Calculated results with some random noise added

monoclinic HfO2, barium atom occupying a hafnium site paired with tantalum in place of one hafnium atom; approximate HSE06; equilibrium binding energy at the conduction band's bottom -0.23 eV